# Output of a DFT surrogate for materials that may not exist

ML-r²SCAN shifted to the HSE06 gap predicts that Sr3In2(VO4)4 [P21/c] has a direct optical absorption onset E_onset at 1 μm⁻¹ of 4.9 eV.
ML-r²SCAN shifted to the HSE06 gap predicts that La3AsO6 [Cmc21] has a direct optical absorption onset E_onset at 1 μm⁻¹ of 4.6 eV.